Neural-network predictions for known or invented materials.

zircon-type ytterbium orthophosphate, (118)-oriented surface by ML-r2SCAN → E − E_VBM of occupied surface states 0.22 eV
Ba4As2O (space group I4/mmm, tetragonal), (100)-oriented surface by ML-r2SCAN+rVV10 → E − E_VBM of occupied surface states 0.24 eV
In(SeO3)F (space group P21/m, monoclinic), (001)-oriented surface by ML-r2SCAN → E − E_VBM of occupied surface states 0.6 eV
NdScO3 (neodymium scandium oxide) (space group Pnma, orthorhombic), (010)-oriented surface by ML-r2SCAN → E − E_VBM of occupied surface states 0.31 eV
Ba6YScSb6 (space group C2, monoclinic), (51-2)-oriented surface by ML-r2SCAN+rVV10 → E − E_VBM of occupied surface states 0.18 eV
Mg2InAsN4 (space group Pmn21), (110) surface by ML-r2SCAN → E − E_VBM of occupied surface states 0.25 eV
Cd3PI3 (space group I4132, cubic), (110)-oriented surface by ML-r2SCAN+rVV10 → E − E_VBM of occupied surface states 0.24 eV
BaCrHfO6 (space group P-421m, tetragonal), (102)-oriented surface by ML-r2SCAN → E − E_VBM of occupied surface states 0.39 eV
SrFe2(As2O7)2 (space group P-1, triclinic), (001)-oriented surface by ML-r2SCAN+U → E − E_VBM of occupied surface states 0.49 eV
Ca2LaSbO6 (space group P21/c, monoclinic), (010)-oriented surface by ML-r2SCAN → E − E_VBM of occupied surface states 0.35 eV
MnAl2O4 (manganese aluminum oxide) (space group Fd-3m, cubic), (100)-oriented surface by ML-r2SCAN+U → E − E_VBM of occupied surface states 0.30 eV
Br2GaAlS4 (space group I-4, tetragonal), (102)-oriented surface by ML-r2SCAN → E − E_VBM of occupied surface states 0.53 eV
TmVO4 (space group I41/amd), (100) surface by ML-r2SCAN → E − E_VBM of occupied surface states 0.40 eV
Ba2MnSi2O7 (space group C2/c, monoclinic), (11-1)-oriented surface by ML-r2SCAN+U → E − E_VBM of occupied surface states 0.35 eV
C2H5RbN3O3AsS2 (space group P-1, triclinic), (001)-oriented surface by ML-r2SCAN+rVV10 → E − E_VBM of occupied surface states 0.17 eV
Sn3H5LiO4 (space group P21/c, monoclinic), (010)-oriented surface by ML-r2SCAN+rVV10 → E − E_VBM of occupied surface states 0.18 eV
Sb2(SeO3)3 (space group P63/m), (10-10) surface by ML-r2SCAN+U → E − E_VBM of occupied surface states 0.25 eV
YCa4S(AlS3)3 (space group Cm, monoclinic), (010)-oriented surface by ML-r2SCAN → E − E_VBM of occupied surface states 0.50 eV
YF3 (space group P63/mmc), (10-12) surface by ML-r2SCAN → E − E_VBM of occupied surface states 0.48 eV
Tb3InTe6 (space group Pnnm, orthorhombic), (010)-oriented surface by ML-r2SCAN → E − E_VBM of occupied surface states 0.29 eV
Y3HoO6 (space group Ia-3, cubic), (201)-oriented surface by ML-r2SCAN → E − E_VBM of occupied surface states 0.7 eV
LaMg2VO6 (space group Pnma), (301) surface by ML-r2SCAN → E − E_VBM of occupied surface states 0.52 eV
Na3AlS3 (space group P21/c), (11-1) surface by ML-r2SCAN → E − E_VBM of occupied surface states 0.24 eV
Mg3Nb2O8 (space group C2/c, monoclinic), (110)-oriented surface by ML-r2SCAN → E − E_VBM of occupied surface states 0.24 eV